Approximate values from a learned model for possibly hypothetical materials (not simulated directly).

[ML-r2SCAN+rVV10 with HSE06 band edges] tetragonal BaWO4(001)/tetragonal ZrO2(001): valence offset (film less substrate) = -0.29 eV
[ML-r2SCAN+rVV10 with HSE06 band edges] F-43m BP(100) on F-43m BAs(100): valence offset (film less substrate) = -0.47 eV